# Neural-network predictions for materials that may not exist (not calculations)

[an ML model of a dielectric-dependent hybrid+SOC] β-Al0.25In0.25Ga1.5O3/β-In0.25Ga1.75O3 on β-Al0.25Ga1.75O3(010) (remark: this method failed a lab check): hole barrier from the first layer into the second = 0.05 eV
[ML-r2SCAN with HSE06 band edges] ZnO(10-10)/ScZn12 interface (remark: this method failed a lab check): electron barrier = -0.27 eV
[ML-r²SCAN] ZnCo/amorphous ZrO2 stack (remark: a learned potential made the glass): unrelaxed work of separation = 0.98 J/m²
[an ML model of a dielectric-dependent hybrid+SOC] junction between NaNbO3 and LaAlO3, (001) orientation, at the in-plane lattice constant of SrTiO3 (remark: this method failed a lab check): electron barrier from the first layer into the second = 2.07 eV
[ML-r2SCAN+rVV10] KGdSiSe4(100) surface (#4): surface energy = 0.30 J/m²
[ML-r²SCAN] As2Te2S (P21/c): shear modulus = 9.8 GPa
[ML-r²SCAN] CaSi(PO4)2 (#147): static permittivity = 10.7
[ML-r²SCAN] La2Ga2Al (#1): predicted band gap = 0.00 eV
[ML-r²SCAN] Be4Ni3Co5O16 (P-1), (1-12) surface: ionization potential = 5.81 eV
[ML-HSE] HfNbNi6 (#25): predicted band gap = 0.00 eV
[ML-HSE] TbAsO3 (#62): electronic permittivity = 4.18
[ML-HSE] Hg3(UO4)H (P213): predicted band gap = 2.73 eV